Machine-learning estimates, not calculations

θ-Al2O3 (space group C2/m), Sb on Al's site next to W on Al's site / ML-estimated HSE06 (remark: shallow levels aren't counted) / E(4+/3+) - E_VBM: 1.83 eV
hexagonal BN, Na at the B position paired with Ca at the B position / ML-estimated HSE06 (remark: shallow levels aren't counted) / E(1+/0) - E_VBM: 1.58 eV